Estimated by a model fitted to DFT

Calculations on Mo on Ga's site next to Y on Ga's site in zinc-blende GaAs in F-43m with estimated HSE yield a binding energy (positive if they attract) (Mo_Ga(-1) + Y_Ga(0) → Mo_Ga–Y_Ga(-1)) of 0.1 eV.